Output of a DFT surrogate.

[ML-r2SCAN meta-GGA] KIPt2Te8 (P-1, triclinic): total magnetic moment per atom = 0.000 μ_B/atom
[ML-r2SCAN meta-GGA] Y3Ti5N8 (R-3m), neutral N vacancy: total magnetic moment difference (cell with one vacancy minus perfect cell) = -0.001 μ_B
[ML-HSE06 hybrid DFT] Li6PaWS8 (P63mc, hexagonal): refractive index (RI) = 2.19
[ML-r2SCAN+U] Ra2MgZrNbF12 (P21212, orthorhombic): Ranganathan–Ostoja-Starzewski anisotropy index = 0.41